Task: estimate the ML-HSE06+SOC result for the SiGe (15.625% Ge)/InGaP (37.5% In) heterojunction, (001) orientation, at the in-plane lattice constant of Al0.8125Ga0.1875As (remark: this method failed a lab check).
Answer: conduction-band edge of In0.375Ga0.625P above that of Si0.84375Ge0.15625 0.71 eV

Task: estimate the ML-HSE06 hybrid DFT result for Cu substituting for Ga (CuGa) in Ag2Ga2Te3Se (C2) (remark: further charges may be stable).
Answer: ε(0/-) − E_v 0.04 eV

Task: estimate the ML-r2SCAN meta-GGA result for amorphous germanium-silicon-sulfur (25 at.% Ge, 52 at.% Si and 23 at.% S) (remark: a learned potential made the glass).
Answer: DC dielectric constant 14.0

Task: estimate the ML-r2SCAN meta-GGA result for a-Al2O3 covered by V3Mo (remark: a learned potential made the glass).
Answer: rigid work of separation 2.87 J/m^2